Within ML-r2SCAN+rVV10 with HSE06 band edges, ML MoSSe (S side down) on an Y (0001) electrode (remark: this method failed a lab check) is found to have an n-type SBH of 0.57 eV. Ca$_3$Au/AlN (0001) was studied in ML-r2SCAN with HSE06 band edges (remark: this method failed a lab check), where its n-type SBH equals 2.22 eV. Within ML-HSE06 hybrid DFT, LaIn$_3$Te$_6$ (No. 130) is found to have a high-frequency dielectric constant ε$_∞$ of 8.7. Cs$_5$VWF$_{14}$ (No. 88) was studied in ML-HSE06 hybrid DFT, where its predicted E$_{gap}$ equals 3.08 eV. Within ML-r2SCANh, CdGa$_4$Sb$_4$Te (No. 1) is found to have a high-frequency dielectric constant ε$_∞$ of 12.8. MgGa2 on Ge(110) was studied in ML-r2SCAN meta-GGA, where its specific interface energy γ$_i$ equals 0.57 J/m^2. Within ML-HSE06 hybrid DFT, substitutional Br on the S site in CuGeAsS (No. 31) (remark: further charges may be stable) is found to have a (+1/0) charge transition level above the VBM of 0.54 eV. Cu3Au(111) on Ta3N5(110) (pseudobrookite structure) was studied in ML-r2SCAN+rVV10 with HSE06 band edges, where its n-type SBH equals 0.40 eV. Ti$_2$NiIn (No. 225) was studied in ML-r2SCAN meta-GGA, where its predicted E$_{gap}$ equals 0.00 eV. The (120) surface of Zr2Sn3 (Fdd2) was studied in ML-r2SCAN meta-GGA, where its surface energy equals 1.05 J/m^2. Within ML-r2SCAN+rVV10 with HSE06 band edges, Fm-3m Cu(110) on I-42m Ag2ZnSnS4(001) (remark: this method failed a lab check) is found to have an n-type SBH of 0.19 eV. Within ML-r2SCAN with HSE06 band edges, Si on Ga's site in CuGaS2 (I-42d) (in the growth that favours it most) (remark: further charges may be stable) is found to have a formation energy for E$_F$ in the middle of the band gap of 0.59 eV. bilayer ZrTeS4 was studied in ML-r2SCAN+rVV10 (remark: this method failed a lab check), where its reversible work of separation per unit interface area equals 0.254 J/m^2. A vacancy on the Fe sublattice in FeSb$_2$Se$_4$ (No. 12) (in the growth limit that most favours this defect) was studied in ML-r2SCAN+rVV10 with HSE06 band edges (remark: further charges may be stable), where its formation energy for E$_F$ in the middle of the band gap equals 0.11 eV. InNbF6 (R-3) was studied in ML-r2SCAN meta-GGA, where its static relative permittivity equals 14.8. Within ML-r2SCAN+rVV10, Al$_2$Zn$_7$Cd$_3$Te$_7$Se$_6$ (No. 25) (temperature: 300) is found to have an average lattice thermal conductivity κ$_L$ at room temperature without isotope scattering (Boltzmann transport equation, r2SCAN) of 4.6 W/mK. Within ML-r2SCAN, quasi-harmonic to first order, Y$_2$LaSi$_4$ (No. 71) is found to have a mean linear thermal expansion coefficient at room temperature from r2SCAN of 10.8 ×10⁻⁶ K⁻¹. Within ML-r2SCAN+rVV10, R-3m Bi2Te2S(0001) on R-3m CuAlO2(01-12) (remark: this method failed a lab check) is found to have a work of separation (WoS) of 0.38 J/m^2. ordered Sr$_{0.4}$Ca$_{0.6}$Hg$_3$ (No. 10) was studied in ML-r2SCAN meta-GGA, where its modulus of elasticity in shear equals 10.4 GPa. Within ML-r2SCAN+rVV10, LiYZrON2 (Imm2) is found to have an effective mass of a hole (m*$_h$) of 0.82 m0. CuAl$_2$BiTi$_2$S$_8$ (No. 1) was studied in ML-r2SCAN+U and HSE06, where its static relative permittivity equals 18.3. Within ML-r2SCAN meta-GGA, AuInGa$_3$ (No. 11) is found to have a ΔE$_f$ of -0.05 eV atom⁻¹. Within ML-RPBE, Fe$_2$Cr$_3$(1 1 0) (No. 139) is found to have a RPBE-calculated adsorption energy E$_{ads}$ for CH$_3$ of 0.28 eV. H-doped W at 850 K was studied in ML-r2SCAN meta-GGA, where its GB segregation free energy equals -1.37 eV. Ac$_2$SrFe$_2$O$_7$(0 0 1) (No. 139) was studied in ML-r2SCAN+rVV10, where its ionisation energy equals 3.75 eV. LaN9 (P-62m) was studied in ML-r2SCAN+rVV10, where its ΔE$_f$ equals -0.13 eV atom⁻¹. Within ML-r2SCAN+U and HSE06, Ba$_2$BiScO$_6$ (No. 143) is found to have a high-frequency dielectric constant ε$_∞$ of 4.30. Within ML-r2SCAN+rVV10, P$_{36}$W$_{34}$H$_{30}$ glass (2.522 g/cm3) (remark: a learned potential made the glass) is found to have a formation energy relative to the pure elements of 0.11 eV atom⁻¹. Within ML-r2SCAN meta-GGA, the dilute limit of Fe doping in bcc molybdenum is found to have an enthalpy of dissolution of the solute from its elemental form of 0.61 eV. copper(I) thiocyanate (CuSCN) (No. 160) was studied in ML-DD-RSH-CAM with spin-orbit coupling, where its predicted E$_{gap}$ equals 4.62 eV. a-ZrO$_2$ covered by La$_3$Cr was studied in ML-r2SCAN meta-GGA (remark: a learned potential made the glass; this method failed a lab check), where its effective workfunction Φ$_{eff}$ equals 3.59 eV. Ti$_{16}$V$_3$GaO$_{41}$ (No. 2) was studied in ML-r2SCAN+U, where its effective mass of a hole (m*$_h$) equals 4.8 m0.